Approximate values from a learned model (not simulated directly):

- Zn-Ni-Pd-Pt compound Zn₂NiPd₂Pt₃ (space group Pmmm, no. 47): ML-r2SCAN interband imaginary permittivity ε″ at 0.5 eV 81
- NaMo₂N₂(PO₄)₃ (space group C2/c, no. 15): ML-r²SCAN+U predicted smallest valence-to-conduction band separation at the same k-point 1.6 eV
- Sr-Mg-Ag-In compound Sr₂Mg₂Ag₉In (space group C222, no. 21): ML-r2SCAN DOS at the Fermi level 0.36 per eV per atom
- HfRh6Ag5 (space group Cmmm): ML-r2SCAN reflectivity at 550 nm 60 %